Estimated by a model fitted to DFT

formula & method & work of separation [J m-2] \\
\hline
Ba2NF(01-12) (R-3m) covered by TcP3(100) (Pnma) & ML-predicted r2SCAN+rVV10 & 0.7 \\